Estimated by a model fitted to DFT

rhombohedral MoS2(0001) on top of cubic K2PdCl6(100) by surrogate r²SCAN+rVV10 => work of separation (WoS) 0.18 J m-2
rhombohedral ScCl3(0001) on top of monoclinic V2O5(001) by surrogate r²SCAN+rVV10 => work of separation (WoS) 0.16 J m-2
tetragonal MnGa(001) on top of tetragonal BaHfN2(001) by surrogate r²SCAN+rVV10 (remark: this method failed a lab check: work of separation) => work of separation (WoS) 1.11 J m-2
P63/mmc Ta2GaC(0001) on I41/amd Sn(110) by surrogate r²SCAN+rVV10 => work of separation (WoS) 3.2 J m-2